Estimates for ideal, clean interfaces

1. Ce(001) on CaMoO4(001) (scheelite structure): ML-r²SCAN+rVV10 (remark: this method failed a lab check: a work of adhesion's change between two substrates) work of separation 2.15 J/m²